formula	space group	theory	remark	result
Ce6Ir6As16S	Cm	ML-DFT-r2SCAN	-	states at Fermi level 0.383 per eV per atom
Na (100) (Im-3m)/ErAuSn (110) (F-43m) interface	-	ML-r²SCAN+rVV10 with HSE06 band edges	this method failed a lab check; 4f levels left out	hole barrier -0.15 eV